## AgCo(TeO₄)₂ [P-1]
ML-r2SCAN+U results
longitudinal elastic wave velocity (vl): 4.77 km/s